Within ML-r2SCAN+rVV10 with HSE06 band edges, the TaN(10-10) (P-62m)/Sr$_3$Ti$_2$O$_7$(001) interface (remark: this method failed a lab check) is found to have an n-type SBH of 0.0 eV. the Fe$_3$O$_4$(100)/BaHfN$_2$(001) interface, lattice match 2 was studied in ML-r2SCAN+rVV10 with HSE06 band edges (remark: this method failed a lab check), where its n-type SBH equals 1.0 eV. the cubic TaN(100)/CdTe(110) interface was studied in ML-r2SCAN+rVV10 with HSE06 band edges (remark: this method failed a lab check), where its n-type SBH equals 0.2 eV. the LaMg(100)/Nb$_2$O$_5$(001) interface was studied in ML-r2SCAN+rVV10 with HSE06 band edges (remark: this method failed a lab check), where its n-type SBH equals 0.2 eV. the CoSi$_2$(111)/KPrO$_2$(10-14) interface was studied in ML-r2SCAN+rVV10 with HSE06 band edges (remark: this method failed a lab check; 4f levels left out), where its n-type SBH equals 2.2 eV. Within ML-r2SCAN+rVV10 with HSE06 band edges, P-6m2 ZrTe(10-11) on P21 HfZrO4(001) [ferroelectric hafnia (100)] (remark: this method failed a lab check) is found to have an n-type SBH of 1.1 eV. Within ML-r2SCAN+rVV10 with HSE06 band edges, the Cu(111)/RuSi(100) interface (remark: this method failed a lab check) is found to have an n-type SBH of 0.4 eV. Within ML-r2SCAN+rVV10 with HSE06 band edges, the NiSb(10-11)/BaSe(100) interface (remark: this method failed a lab check) is found to have an n-type SBH of 0.9 eV. the TaAs(103)/GaP(110) interface, lattice match 2 was studied in ML-r2SCAN+rVV10 with HSE06 band edges (remark: this method failed a lab check), where its n-type SBH equals 1.2 eV. Pmmn Cu3Al(021) on P-3m1 MgBr2(0001) was studied in ML-r2SCAN+rVV10 with HSE06 band edges (remark: this method failed a lab check), where its n-type SBH equals 1.9 eV. the Ag(100)/PoO$_2$(111) interface was studied in ML-r2SCAN+rVV10 with HSE06 band edges (remark: this method failed a lab check), where its n-type SBH equals -0.3 eV. the hexagonal Co(0001)/KHgF$_3$(100) interface was studied in ML-r2SCAN+rVV10 with HSE06 band edges (remark: this method failed a lab check), where its n-type SBH equals 0.2 eV. the B$_{13}$C$_2$(0001)/orthorhombic RuSe$_2$(001) interface was studied in ML-r2SCAN+rVV10 with HSE06 band edges (remark: this method failed a lab check), where its n-type SBH equals 0.7 eV. the hexagonal C(0001)/InGaO$_3$(0001) interface was studied in ML-r2SCAN+rVV10 with HSE06 band edges (remark: this method failed a lab check), where its n-type SBH equals 0.0 eV. Within ML-r2SCAN+rVV10 with HSE06 band edges, the ScPt(111)/Ag$_2$SiO$_3$(011) interface (remark: this method failed a lab check) is found to have an n-type SBH of 0.2 eV. Within ML-r2SCAN+rVV10 with HSE06 band edges, the Pt$_2$Si(100)/AgInS$_2$(103) interface (remark: this method failed a lab check) is found to have an n-type SBH of 0.4 eV. Within ML-r2SCAN+rVV10 with HSE06 band edges, the V$_5$Si$_3$(110)/CaP(10-10) interface (remark: this method failed a lab check) is found to have an n-type SBH of 0.2 eV. Cmcm YGe(010) on Pnnm InS(010) was studied in ML-r2SCAN+rVV10 with HSE06 band edges (remark: this method failed a lab check), where its n-type SBH equals 0.7 eV. the ScPt(110)/tetragonal BaTiO$_3$(110) interface was studied in ML-r2SCAN+rVV10 with HSE06 band edges (remark: this method failed a lab check), where its n-type SBH equals 0.0 eV. the Al(110)/Ag$_3$AsSe$_3$(11-20) interface was studied in ML-r2SCAN+rVV10 with HSE06 band edges (remark: this method failed a lab check), where its n-type SBH equals 0.8 eV. the RuB$_2$(110)/cubic GeTe(100) interface was studied in ML-r2SCAN+rVV10 with HSE06 band edges (remark: this method failed a lab check), where its n-type SBH equals 0.4 eV. the TaB$_2$(0001)/BaTe(100) interface was studied in ML-r2SCAN+rVV10 with HSE06 band edges (remark: this method failed a lab check), where its n-type SBH equals 0.1 eV. the Ir(100)/MgF$_2$(100) interface, lattice match 3 was studied in ML-r2SCAN+rVV10 with HSE06 band edges (remark: this method failed a lab check), where its n-type SBH equals 3.6 eV. Within ML-r2SCAN+rVV10 with HSE06 band edges, the YMg(100)/SrMg$_2$As$_2$(0001) interface (remark: this method failed a lab check) is found to have an n-type SBH of 0.3 eV.